Machine-learning estimates, not calculations

formula, method, remark, interface separation energy [J/m^2]
ZrMo2O8 (11-1) with a hexagonal Co (0001) overlayer, estimated r²SCAN+rVV10, this method failed a lab check: work of separation, 1.46
HgF2 (100) with a Cu (100) overlayer, estimated r²SCAN+rVV10, this method failed a lab check: work of separation, 2.2
YPO4 (100) with a CoPt (101) overlayer, estimated r²SCAN+rVV10, this method failed a lab check: work of separation, 0.65
ScVO4 (101) with a Pd (100) overlayer, estimated r²SCAN+rVV10, this method failed a lab check: work of separation, 1.16